Estimated by a model fitted to DFT

| crystal | functional | remark | work of separation [J/m²] |
|---|---|---|---|
| interface between Cd(0001) and CrB-structured TaB(101) | surrogate r²SCAN+rVV10 | this method has passed no lab check, and failed one on pairs that react | 2.22 |
| monoclinic Sr2Ru3O10(100)/face-centered cubic Rh(100) | surrogate r²SCAN+rVV10 | - | 1.92 |
| marcasite-type NiSb2(101)/trigonal IrGe4(10-11) | surrogate r²SCAN+rVV10 | - | 1.46 |
| cubic RuAl(111)/orthorhombic PbBr2(001) | surrogate r²SCAN+rVV10 | this method failed a lab check: work of separation | 1.39 |
| hexagonal NbSi2(10-10)/B2 YbIn(110) | surrogate r²SCAN+rVV10 | - | 2.41 |
| P63/mmc Tm(0001) on P213 RhSi(110) | surrogate r²SCAN+rVV10 | - | 3.72 |
| I4/mmm In(110) on P63/mmc Ho(10-11) | surrogate r²SCAN+rVV10 | - | 2.33 |
| P21/c LaTaO4(100) on P42/mnm MgSb2O6(001) | surrogate r²SCAN+rVV10 | - | 1.46 |
| t-ZrO2(001)/monoclinic La2SiO5(100) | surrogate r²SCAN+rVV10 | - | 1.74 |
| hexagonal ZnO(0001)A/orthorhombic BaPdS2(110) | surrogate r²SCAN+rVV10 | - | 1.17 |
| rhombohedral MgTiO3(0001)/tetragonal BaSe3(100) | surrogate r²SCAN+rVV10 | - | 0.45 |
| hexagonal LaCu2(10-11)/tetragonal WB(112) | surrogate r²SCAN+rVV10 | - | 2.99 |
| SiO2(100) (I-42d)/orthorhombic Sr3GeO(100) | surrogate r²SCAN+rVV10 | - | 2.65 |
| hexagonal Ti(10-10)/orthorhombic FeAl3Si2(100) | surrogate r²SCAN+rVV10 | - | 3.94 |
| hexagonal HfB2(11-20)/cubic ZrMo2(100) | surrogate r²SCAN+rVV10 | - | 5.4 |
| hexagonal Dy(0001)/zircon-type ThSiO4(100) | surrogate r²SCAN+rVV10 | this method failed a lab check: work of separation | 1.83 |